Sr$_{2}$Ni$_{2}$In (C2/c, no. 15) by ML-r²SCAN → K/G 2.07
Hf$_{4}$NbZn$_{3}$ (Pbcn, no. 60) by ML-r²SCAN → K/G 2.64
Cu$_{15}$Se$_{28}$ (P1, no. 1) by ML-r2SCAN+U → K/G 2.68
La$_{2}$VZn$_{3}$PtAu$_{2}$ (P4/mmm, no. 123) by ML-r²SCAN → K/G 3.35
V$_{2}$ZnAg (P4mm, no. 99) by ML-r²SCAN → K/G 2.36
HfTa$_{2}$B$_{6}$ (P6/mmm, no. 191) by ML-r²SCAN → K/G 1.31
MnCrAs (P21/m) by ML-r²SCAN → K/G 1.76
TaZn$_{5}$Cu$_{7}$Ni$_{11}$ (P-6m2, no. 187) by ML-r²SCAN → K/G 2.85
Ta$_{2}$BiTe$_{6}$ (C2/m, no. 12) by ML-r2SCAN+rVV10 → K/G 1.79
Y2Pd12P7 (P-6m2) by ML-r²SCAN → K/G 3.90
BaSrCd$_{2}$Sb$_{2}$O (P-1, no. 2) by ML-r2SCAN+rVV10 → K/G 1.80
Zr$_{6}$Ge$_{5}$Cr (C2/m, no. 12) by ML-r²SCAN → K/G 1.60